Estimated by a model fitted to DFT

ML-predicted r2SCAN+rVV10 run on W (110) coating on rutile-type GeO₂ (101) (remark: this method failed a lab check: a work of adhesion's change between two substrates) finished: work of separation = 3.18 J/m²